Estimated by a model fitted to DFT

ML-estimated r2SCAN+rVV10 run on TiSi2(111) [Fddd]/Cu3NbSe4(110) (remark: this method failed a lab check: work of separation) finished: work of separation = 0.91 J/m²
ML-estimated r2SCAN+rVV10 run on Cmce KO(010) on Fm-3m K2O(110) finished: work of separation = 0.58 J/m²